Machine-learning estimates, not calculations

diamond cubic Si [Fd-3m], Ag on Si's site next to S on Si's site
functional: estimated HSE06
binding energy of the complex (Ag(Si)′ + S(Si)^{×} → (Ag(Si)–S(Si))′, positive if bound): 2.27 eV

HfSiO4 [I41/amd], Sb on Hf's site next to a vacancy of O
functional: estimated HSE06
binding energy of the complex (Fermi level at the conduction band minimum, positive if bound): -0.65 eV

monoclinic ZrO2 [No. 14], Cl(i)-H(i) associate
functional: ML-HSE06
binding energy of the complex (Cl(i)^{••} + H(i)^{•} → (Cl(i)–H(i))^{•••}, positive if bound): -0.04 eV

α-SnO [P4/nmm], P on O's site next to interstitial vanadium (V, which isn't a vacancy)
functional: estimated HSE06
binding energy of the complex (neutral pair from neutral constituents, positive if bound): 1.47 eV

ZB InP, As(In)-Cu(i) associate
functional: ML-predicted HSE06
binding energy of the complex (As(In)^{×} + Cu(i)^{•} → (As(In)–Cu(i))^{•}, positive if bound): 0.53 eV

theta-Al2O3, N(O)-S(O) associate
functional: estimated HSE06
binding energy of the complex (N(O)^{••} + S(O)^{••} → (N(O)–S(O))^{••••}, positive if bound): 0.89 eV

hexagonal GaN, Zr(Ga)-Cu(i) associate
functional: ML-estimated HSE06
binding energy of the complex (neutral pair from neutral constituents, positive if bound): 1.2 eV

monoclinic HfO2 [P21/c], Li on Hf's site next to interstitial O
functional: surrogate HSE06
binding energy of the complex (Li(Hf)′′′ + O(i)^{×} → (Li(Hf)–O(i))′′′, positive if bound): 0.8 eV

rutile (TiO2), Al(Ti)-Na(Ti) associate
functional: estimated HSE06
binding energy of the complex (Al(Ti)′ + Na(Ti)′′′ → (Al(Ti)–Na(Ti))′′′′, positive if bound): -0.09 eV

zinc-blende GaAs [F-43m], Cu on Ga's site next to Mg on Ga's site
functional: ML-HSE06
binding energy of the complex (neutral pair from neutral constituents, positive if bound): 0.16 eV

beta-Ga2O3 [No. 12], C(O)-Ta(Ga) associate
functional: surrogate HSE06
binding energy of the complex (neutral pair from neutral constituents, positive if bound): 1.95 eV

HfZrO4 [Pc], Ta on Zr's site next to Ti on Hf's site, an ordered alloy
functional: ML-estimated HSE06
binding energy of the complex (Ta(Zr)^{×} + Ti(Hf)′′ → (Ta(Zr)–Ti(Hf))′′, positive if bound): 0.17 eV

quartz (SiO2) [No. 154], Na(Si)-V(O) associate
functional: ML-predicted HSE06
binding energy of the complex (Fermi level at the conduction band minimum, positive if bound): 1.17 eV

4H-SiC [No. 186], B(Si)-N(Si) associate
functional: estimated HSE06
binding energy of the complex (Fermi level at the conduction band minimum, positive if bound): -0.19 eV

bixbyite In2O3, C(O)-Cl(O) associate
functional: ML-HSE06
binding energy of the complex (neutral pair from neutral constituents, positive if bound): 0.11 eV

cubic Y2O3 [Ia-3], N on O's site next to Zn on Y's site
functional: estimated HSE06
binding energy of the complex (N(O)^{•••} + Zn(Y)′ → (N(O)–Zn(Y))^{••}, positive if bound): 2.83 eV

wurtzite AlN [No. 186], Li(Al)-Fe(i) associate
functional: ML-predicted HSE06
binding energy of the complex (Li(Al)′′ + Fe(i)^{×} → (Li(Al)–Fe(i))′′, positive if bound): 0.59 eV

2H-WSe2 [No. 194], Ga(W)-Ti(W) associate
functional: surrogate HSE06
binding energy of the complex (Ga(W)′ + Ti(W)^{×} → (Ga(W)–Ti(W))′, positive if bound): 0.3 eV

diamond-cubic Ge [No. 227], O(Ge)-Li(i) associate
functional: estimated HSE06
binding energy of the complex (Fermi level at the conduction band minimum, positive if bound): 1.34 eV

C [No. 227], Al(C)-F(i) associate
functional: ML-HSE06
binding energy of the complex (Al(C)^{•} + F(i)′ → (Al(C)–F(i))^{×}, positive if bound): 2.94 eV

β-Si3N4 [P63/m], B on Si's site next to Sn on Si's site
functional: estimated HSE06
binding energy of the complex (B(Si)′ + Sn(Si)^{×} → (B(Si)–Sn(Si))′, positive if bound): 0.23 eV

wurtzite ZnO, Ag(Zn)-Ta(Zn) associate
functional: estimated HSE06
binding energy of the complex (Ag(Zn)′ + Ta(Zn)^{•••} → (Ag(Zn)–Ta(Zn))^{••}, positive if bound): 1.5 eV